Approximate values from a learned model for known or invented materials (not simulated directly)

With ML-r2SCAN, we obtain for glassy As–Te–S (16 at.% As, 25 at.% Te and 59 at.% S) (remark: a learned potential made the glass) a dielectric constant κ (static) of 13.3.
With an ML model of the study of adsorption in HSE06+D4 (starting from r2SCAN's structures), we obtain for the (0001) Ag15BiCu5In3 surface in R3m a ΔE_ads(CO) at the HSE06-D4 level of -0.42 eV.
With ML-r2SCAN+rVV10 with HSE06 band edges, we obtain for a WN(10-12)/hexagonal MoTe2(0001) stack (remark: this method failed a lab check) an n-SBH of 0.39 eV.
Calculations on the (011) Ge5Ta2Ti4 surface in Ibam with ML-r2SCAN yield a workfunction of 4.19 eV.